Estimated by a model fitted to DFT

According to surrogate r²SCAN, interstitial zirconium (Zr(i)) diffusion in ordered zinc blende GeSi (charge state +2) has a migration barrier of 1.83 eV.

At the ML-r²SCAN level, C migration by the interstitial mechanism in Ge in Fd-3m (diamond-cubic, charge +2) shows a migration barrier of 0.66 eV.

At the surrogate HSE06 level, Ta migration by the interstitial mechanism in SnO in P4/nmm (tetragonal, charge +3) shows a migration barrier of 1.28 eV.

At the ML-predicted r²SCAN level, interstitial palladium (Pd(i)) diffusion in polar orthorhombic hafnium(IV) oxide (charge state +2) shows a migration barrier of 2.24 eV.

At the ML-estimated r²SCAN level, Sn migration by the vacancy mechanism in TiSi2 in Fddd (C54, on Si's site, paired with a vacancy of Si) shows a migration barrier of 1.19 eV.

According to estimated HSE06, interstitial molybdenum (Mo(i)) diffusion in zinc blende ZnSe (charge state 0) has a migration barrier of 1.1 eV.

According to estimated HSE06, interstitial tantalum (Ta(i)) diffusion in tetragonal strontium titanium trioxide (charge state +3) has a migration barrier of 2.18 eV.

At the ML-r²SCAN level, the arsenic–vacancy pair moving on the phosphorus sublattice in zinc blende gallium monophosphide (charge state +1) shows a migration barrier of 2.72 eV.